Estimates for ideal, clean interfaces

formula & functional & remark & work of separation (WoS) [J m⁻²] \\
\hline
PuBr3-type DyCl₃(001)/cubic SrZrO₃(100) interface & ML-predicted r2SCAN+rVV10 & - & 0.5 \\
tetragonal MnIr(110)/trigonal CaZn₂P₂(0001) interface & ML-predicted r2SCAN+rVV10 & this method failed a lab check: work of separation & 2.5 \\
tetragonal CdAs₂(100)/tetragonal Pr₂O₂Te(101) interface & ML-predicted r2SCAN+rVV10 & - & 0.7 \\
hexagonal Zr₅Ge₃(101̄0)/tetragonal MgAs₄(100) interface & ML-predicted r2SCAN+rVV10 & this method failed a lab check: work of separation & 2.7 \\